Estimates for ideal, clean interfaces

ML-estimated r²SCAN+rVV10 predicts that Pnma TiSi(210) on P63mc ZnO(10-10) (remark: this method failed a lab check: work of separation) has a work of separation of 1.91 J m⁻².
ML-estimated r²SCAN+rVV10 gives NbRh$_3$(110) on a SrSnO$_3$(001) substrate (remark: this method failed a lab check: work of separation) a work of separation of 2.84 J m⁻².
ML-estimated r²SCAN+rVV10 gives Mo$_2$N(101) on an YNiBi(110) substrate (remark: this method failed a lab check: work of separation) a work of separation of 2.91 J m⁻².
ML-estimated r²SCAN+rVV10 predicts that ThTe(110) on a NaF(100) substrate (remark: this method failed a lab check: work of separation) has a work of separation of 0.52 J m⁻².
ML-estimated r²SCAN+rVV10 gives LiGa(111) on a TiTc(100) substrate a work of separation of 2.52 J m⁻².
ML-estimated r²SCAN+rVV10 predicts that P-3m1 NiTe2(0001) on P6/mmm FeSn(0001) has a work of separation of 1.54 J m⁻².
ML-estimated r²SCAN+rVV10 predicts that the Co(0001)/MgTiO$_3$(0001) interface (remark: this method failed a lab check: a work of adhesion's change between two substrates) has a work of separation of 0.73 J m⁻².
ML-estimated r²SCAN+rVV10 gives CsCl(110) on a Nd$_2$O$_2$Se(0001) substrate a work of separation of 0.41 J m⁻².
ML-estimated r²SCAN+rVV10 predicts that HoTl(100) on a fcc Co(100) substrate has a work of separation of 3.34 J m⁻².
ML-estimated r²SCAN+rVV10 gives R-3 CaSnO3(01-12) on R-3m NaRhO2(0001) a work of separation of 0.91 J m⁻².
ML-estimated r²SCAN+rVV10 gives CoPt(001) on a hexagonal NbN(10-11) substrate a work of separation of 4.08 J m⁻².
ML-estimated r²SCAN+rVV10 predicts that TiRu(100) on a PbS(100) substrate (remark: this method failed a lab check: work of separation) has a work of separation of 2.66 J m⁻².
ML-estimated r²SCAN+rVV10 predicts that Sn(100) on a ScB$_2$(0001) substrate has a work of separation of 2.57 J m⁻².
ML-estimated r²SCAN+rVV10 predicts that Sn(101) on an YH$_2$(110) substrate has a work of separation of 1.54 J m⁻².
ML-estimated r²SCAN+rVV10 predicts that the TiAl(101)/B-ended MgB$_2$(10−14) interface (remark: this method has passed no lab check, and failed one on pairs that react) has a work of separation of 2.64 J m⁻².
ML-estimated r²SCAN+rVV10 predicts that ScAl$_3$(111) on a LaPd$_3$(100) substrate has a work of separation of 3.72 J m⁻².
ML-estimated r²SCAN+rVV10 gives Pm-3m TiRe(110) on Fd-3m Bi2Ir2O7(110) a work of separation of 4.4 J m⁻².
ML-estimated r²SCAN+rVV10 predicts that Sr$_3$Ti$_2$O$_7$(001) on a Te$_2$O$_5$(001) substrate has a work of separation of 0.52 J m⁻².
ML-estimated r²SCAN+rVV10 gives Be(10-11) on a NiAl(111) substrate a work of separation of 3.71 J m⁻².
ML-estimated r²SCAN+rVV10 predicts that HgIn(10-14) on a Ta$_2$B(101) substrate has a work of separation of 2.66 J m⁻².
ML-estimated r²SCAN+rVV10 gives Sr(10-11) on a KHoS$_2$(10-14) substrate (remark: this method failed a lab check: work of separation) a work of separation of 1.01 J m⁻².
ML-estimated r²SCAN+rVV10 predicts that YbSi$_2$(11-21) on an Ag$_2$SiO$_3$(001) substrate (remark: this method failed a lab check: work of separation) has a work of separation of 2.55 J m⁻².
ML-estimated r²SCAN+rVV10 gives Fm-3m ScS(100) on Pmmn Cu3Ge(001) a work of separation of 1.39 J m⁻².
ML-estimated r²SCAN+rVV10 predicts that Ta$_2$Si(101) on a NbP(101) substrate has a work of separation of 3.78 J m⁻².
ML-estimated r²SCAN+rVV10 gives TaN(10-11) (P-62m) on a HoTl(110) substrate a work of separation of 2.63 J m⁻².
ML-estimated r²SCAN+rVV10 gives P-62m TaN(10-10) on Pna21 MgSiN2(010) (remark: this method failed a lab check: work of separation) a work of separation of 2.93 J m⁻².
ML-estimated r²SCAN+rVV10 gives PtCoO$_2$(11-20) on a CuBS$_2$(103) substrate (remark: this method failed a lab check: work of separation) a work of separation of 1.35 J m⁻².
ML-estimated r²SCAN+rVV10 predicts that the Ce(001)/N-ended MoN(11−20) interface (remark: this method has passed no lab check, and failed one on pairs that react) has a work of separation of 3.46 J m⁻².
ML-estimated r²SCAN+rVV10 gives LaNi$_2$(111) on a ZnCN$_2$(110) substrate (remark: this method failed a lab check: work of separation) a work of separation of 1.32 J m⁻².
ML-estimated r²SCAN+rVV10 gives LaGaO$_3$(110) on a SnNb$_2$O$_6$(100) substrate a work of separation of 0.84 J m⁻².
ML-estimated r²SCAN+rVV10 predicts that Lu$_2$Ti$_2$O$_7$(110) on a NaTmS$_2$(0001) substrate has a work of separation of 0.64 J m⁻².
ML-estimated r²SCAN+rVV10 gives Fm-3m KH(100) on Pnma YScO3(001) a work of separation of 0.64 J m⁻².